{"compound": "BaTiTlSe3", "space_group": "Cmcm, orthorhombic", "system": "V_Se defect, at the allowed chemical potentials that minimize its formation energy", "method": "ML-r2SCAN+rVV10 with HSE06 band edges", "remark": "further charges may be stable", "defect formation energy at mid-gap [eV]": 1.6}
{"compound": "Pb(N3)Cl", "space_group": "P21/m, monoclinic", "method": "ML-r2SCAN meta-GGA", "predicted energy gap [eV]": 3.1}
{"compound": "InGaAs2 with an a-AlTaO4 overlayer", "method": "ML-r2SCAN with hybrid band edges", "remark": "a learned potential made the glass; this method failed a lab check", "electron tunneling barrier [eV]": 2.5}
{"compound": "CdC4HO4P3·2H2O", "space_group": "P21/c", "system": "(001) surface", "method": "ML-r2SCAN+rVV10", "E_surf [J m⁻²]": 0.3}